Values estimated by a neural network for materials that may not exist (not simulated directly)

When the PbTiO$_{3}$/LaScO$_{3}$ interface, (001) orientation, at the in-plane lattice constant of BaTiO$_{3}$ is calculated with an ML model of a dielectric-dependent hybrid+SOC (remark: this method failed a lab check), the CBO (LaScO$_{3}$ relative to PbTiO$_{3}$) is 2.76 eV. When the (112) surface of YMg4B4 (I41/acd) is calculated with ML-DFT (r2SCAN), the specific surface energy is 1.06 J m-2. When a Lu contact on AlGaAs$_{2}$ (001) is calculated with ML-DFT (r2SCAN), the interface energy E$_{int}$ is -2.65 J m-2. We ran ML-r2SCAN+rVV10 on La$_{30}$Sb$_{6}$As$_{5}$P$_{5}$S$_{4}$ (C2, monoclinic) (remark: without LO-TO splitting) and found that its highest-frequency Γ mode without LO–TO splitting is 251 cm^-1. When the (0001) surface of Zr4GaY3 (P63/mmc) is calculated with ML-DFT (r2SCAN), the specific surface energy is 1.37 J m-2. We ran ML-HSE06+SOC on InAs/CdS on InP(001) (remark: this method failed a lab check) and found that its VBO (InAs relative to CdS) is 1.48 eV. When a La (111) coating on corundum-structured Al$_{2}$O$_{3}$ (0001) is calculated with ML-r2SCAN+rVV10 with HSE06 band edges, the Schottky barrier Φ$_{n}$ is 3.51 eV. When ZnP$_{2}$N$_{4}$ (02-21) (R-3, rhombohedral) (from the bulk band edges) is calculated with ML-DFT (r2SCAN), the ionization potential is 6.78 eV.